Machine-learning estimates, not calculations

At the ML-estimated HSE06 level, vacancy-assisted diffusion of substitutional Se on N sites in wurtzite AlN in P6$_3$mc (q = +2) shows a migration barrier of 4.96 eV.